Estimates for ideal, clean interfaces

ML-predicted r²SCAN+rVV10 predicts that orthorhombic LaCrO3(100) deposited on orthorhombic HfGeTe4(010) has a work of separation of 0.44 J/m². ML-predicted r²SCAN+rVV10 predicts that R-3 CaSnF6(11-20) on I4/mmm Ba2PbO4(001) has a work of separation of 0.82 J/m². ML-predicted r²SCAN+rVV10 gives cubic CdS(110) on a half-Heusler LiZnN(110) substrate a work of separation of 0.93 J/m². ML-predicted r²SCAN+rVV10 gives tetragonal HfSiS(001) on a hexagonal Nb$_{3}$Se$_{4}$(11$\bar{2}$0) substrate a work of separation of 0.47 J/m². ML-predicted r²SCAN+rVV10 gives cubic Cu$_{3}$Au(100) on a cubic TiW(111) [bcc (111)] substrate a work of separation of 4.07 J/m². ML-predicted r²SCAN+rVV10 predicts that I4/mmm ZrH2(112) on P3221 SiO2(10-11) (remark: this method failed a lab check: work of separation) has a work of separation of 2.6 J/m². ML-predicted r²SCAN+rVV10 predicts that BaO(110) (rock salt structure) with a W(110) overlayer (remark: this method failed a lab check: a work of adhesion's change between two substrates) has a work of separation of 1.61 J/m². ML-predicted r²SCAN+rVV10 predicts that P4/mmm BaNb4O6(001) on P-3m1 ZrTe2(0001) has a work of separation of 0.9 J/m². ML-predicted r²SCAN+rVV10 gives Pnma Nb2C(100) on I4/mcm Ta2Ni(101) a work of separation of 5.26 J/m². ML-predicted r²SCAN+rVV10 gives P63mc PbI2(0001) [4H polytype] on Cmc21 Rb2Se3(110) a work of separation of 0.2 J/m². ML-predicted r²SCAN+rVV10 predicts that Sn-terminated SrSnO$_{3}$(010) (orthorhombic perovskite structure) with a Mo(110) overlayer (remark: this method failed a lab check: a work of adhesion's change between two substrates) has a work of separation of 3.01 J/m². ML-predicted r²SCAN+rVV10 gives cubic Pd$_{13}$Te$_{3}$(100) on a cubic CaSe(100) substrate (remark: this method failed a lab check: work of separation) a work of separation of 1.31 J/m². ML-predicted r²SCAN+rVV10 predicts that monoclinic InNbO$_{4}$(110) on a β-Ba$_{2}$TiO$_{4}$(10$\bar{1}$) substrate has a work of separation of 1.54 J/m². ML-predicted r²SCAN+rVV10 predicts that P63/mmc Ti2GaN(0001) on P-6m2 LiPd(0001) has a work of separation of 4.45 J/m². ML-predicted r²SCAN+rVV10 gives I4mm Pb2ZrTiO6(110) [perovskite (100)] on I4/mmm K2MgH4(001) a work of separation of 1.55 J/m². ML-predicted r²SCAN+rVV10 predicts that bcc Na(100) on a trigonal Ta$_{2}$C(0001) substrate has a work of separation of 1.33 J/m². ML-predicted r²SCAN+rVV10 gives tetragonal WSi$_{2}$(110) on a hexagonal CaIn$_{2}$P$_{2}$(0001) substrate (remark: this method failed a lab check: work of separation) a work of separation of 2.16 J/m². ML-predicted r²SCAN+rVV10 predicts that tetragonal TiH$_{2}$(101) on a tetragonal ZrH$_{2}$(101) substrate has a work of separation of 1.93 J/m². ML-predicted r²SCAN+rVV10 gives monoclinic Co$_{2}$Al$_{9}$(101) on a hexagonal MoS$_{2}$(0001) substrate (remark: this method failed a lab check: work of separation) a work of separation of 1.18 J/m². ML-predicted r²SCAN+rVV10 gives trigonal CaSb$_{2}$O$_{6}$(10$\bar{1}$2) on an orthorhombic Rb$_{2}$PtS$_{2}$(001) substrate a work of separation of 0.75 J/m². ML-predicted r²SCAN+rVV10 gives rhombohedral Ni$_{3}$S$_{2}$(10$\bar{1}$1) on a half-Heusler DyNiSb(100) substrate (remark: this method failed a lab check: work of separation) a work of separation of 1.93 J/m². ML-predicted r²SCAN+rVV10 gives P63/mmc K3Bi(0001) on Fm-3m CoO(100) a work of separation of 0.49 J/m². ML-predicted r²SCAN+rVV10 predicts that Im-3m Li(110) on Pm-3n V3Ge(110) has a work of separation of 2.17 J/m². ML-predicted r²SCAN+rVV10 gives orthorhombic PtGe$_{2}$(010) on a cubic KZnF$_{3}$(100) substrate (remark: this method failed a lab check: work of separation) a work of separation of 0.56 J/m². ML-predicted r²SCAN+rVV10 gives cubic Ir(100) on a tetragonal Zr$_{3}$Ge(100) substrate a work of separation of 5.64 J/m². ML-predicted r²SCAN+rVV10 gives KCl(110) (rock salt structure) with a Sr(001) overlayer (remark: this method failed a lab check: a work of adhesion's change between two substrates) a work of separation of 0.36 J/m². ML-predicted r²SCAN+rVV10 predicts that cubic Cu$_{3}$NbSe$_{4}$(100) on a tetragonal XeF$_{2}$(101) substrate has a work of separation of 0.42 J/m². ML-predicted r²SCAN+rVV10 gives cubic BaS(100) on a cubic CsF(110) substrate a work of separation of 0.46 J/m². ML-predicted r²SCAN+rVV10 predicts that rhombohedral CaCO$_{3}$(10$\bar{1}$4) on a tetragonal LaCuOSe(101) substrate has a work of separation of 0.85 J/m². ML-predicted r²SCAN+rVV10 predicts that cubic LaCd(110) on a cubic LiZn(111) substrate has a work of separation of 1.37 J/m². ML-predicted r²SCAN+rVV10 gives tetragonal FePd(001) on a tetragonal Bi$_{2}$O$_{2}$Se(112) substrate (remark: this method failed a lab check: work of separation) a work of separation of 2.21 J/m². ML-predicted r²SCAN+rVV10 predicts that cubic GaN(110) on a monoclinic LaTaO$_{4}$(001) substrate has a work of separation of 1.28 J/m².